Machine-learning estimates for real and hypothetical materials (not first-principles results):

formula  symmetry  theory  result
Ca2Mn5Ge7  Pccm  ML-r2SCAN  Young's modulus 132 GPa
SrYCuTe3  P21/m  ML-r2SCAN+rVV10  vibrational contribution to the free energy at 600 K -225 meV atom⁻¹
BaGa7  Fm-3m  ML-r2SCAN  volume 21.5 A^3/atom
Hf6Ni5Co  Immm  ML-r2SCAN  minimum plasma energy ħω_p 3.23 eV
La2RhPtSe2  P-6m2  ML-r2SCAN  root-mean-square Fermi velocity 3.80 ×10⁵ m/s
RbInAs  C2/m  ML-r2SCAN+rVV10 shifted to the HSE06 gap  E_onset (direct absorption, α = 1/μm) 1.12 eV
H3Al(BO3)2  P21/c  ML-r2SCAN  highest polar LO phonon frequency 3675 cm⁻¹
Pr3FeGa5  P-62m  ML-r2SCAN  stiffness matrix element C44 61.9 GPa
La5BiSb4  R-3m  ML-r2SCAN+rVV10  stiffness matrix element C13 43 GPa
Be2Si5O12  P42/mnm  ML-r2SCAN+U and HSE06  index of refraction (n) 1.577
Ti2NiIr9  P4/mmm  ML-r2SCAN  total solar absorptance of an opaque surface 31.5 %
C14H19NO3S  P-1  ML-r2SCAN+rVV10  m_e* (DOS) 7.0 m_0